These calculated values have been blurred a little, so none is exact

| crystal | space group | system | theory | remark | result |
|---|---|---|---|---|---|
| bixbyite In2O3 | - | complex of substitutional Ga on the In sublattice and Ga on the In site | approximate HSE06 | - | binding energy of the complex formed via Ga_In(0) + Ga_In(+1) → Ga_In–Ga_In(+1) 0.22 eV |
| monoclinic HfO2 | P21/c | Zr occupying one Hf site as a nearest neighbour of interstitial Li | approximate HSE06 | some electrons of Zr_Hf–Li_i(0) may be the host's own | binding energy for Zr_Hf(0) + Li_i(0) → Zr_Hf–Li_i(0) 0.04 eV |
| zinc-blende GaAs | - | Ga substituting for As as a nearest neighbour of the C_As substitutional defect | approximate HSE06 | - | binding energy (attraction positive) for C_As(-1) + Ga_As(0) → C_As–Ga_As(-1) 0.41 eV |
| silicon | - | Au on Si's site next to interstitial O | approximate HSE06 | - | pair binding energy (Au_Si(+1) + O_i(0) → Au_Si–O_i(+1)) 0.87 eV |
| zircon-type HfSiO4 | - | vacant Si site beside P replacing a Si atom | approximate HSE06 | P_Si–v_Si(+1) can rearrange into a lower defect; P_Si–v_Si can rearrange into a lower defect; v_Si(0) can rearrange into a lower defect; v_Si can rearrange into a lower defect | binding energy (positive if they attract) (P_Si(+1) + v_Si(0) → P_Si–v_Si(+1)) 0.22 eV |
| hexagonal La2O3 | - | single Al atom replacing La with substitutional Zr on the La site as its nearest neighbour | approximate HSE06 | - | defect-pair binding energy for Al_La(0) + Zr_La(-1) → Al_La–Zr_La(-1) 0.79 eV |
| wurtzite ZnO | - | Cl in place of one O atom paired with the Zn vacancy | approximate HSE06 | - | energy released by the reaction Cl_O(+1) + v_Zn(0) → Cl_O–v_Zn(+1) 0.78 eV |
| 4H-SiC | - | Be on the Si sublattice and B occupying one C site side by side | approximate HSE06 | B_C–Be_Si can rearrange into a lower defect | energy gain upon B_C(-1) + Be_Si(-1) → B_C–Be_Si(-2) 0.29 eV |